Neural-network predictions for real and hypothetical materials:

[ML-DFT (r2SCAN)] Ag4Al3GaLa2 (space group P-4m2): solar absorptance of an opaque sample = 36.9 %
[ML-DFT (r2SCAN)] Y2GaGe (space group Amm2): solar absorptance of an opaque sample = 54.1 %
[ML-DFT (r2SCAN)] Bi2O6SbSi (space group Fm-3m): solar absorptance of an opaque sample = 61.0 %
[ML-DFT (r2SCAN)] As3Au3La (space group Pmmn): solar absorptance of an opaque sample = 46.6 %
[ML-DFT (r2SCAN)] Cu4K3Ni (space group I4/mmm): solar absorptance of an opaque sample = 47.3 %
[ML-DFT (r2SCAN)] Fe3Sc4Y (space group P4/mmm): solar absorptance of an opaque sample = 44.4 %
[ML-r2SCAN+rVV10] Bi2Au2AlO4Te2 (space group I4/mmm): solar absorptance of an opaque sample = 65.1 %
[ML-DFT (r2SCAN)] Fe4IrNb2PdZr (space group P-3m1): solar absorptance of an opaque sample = 37.3 %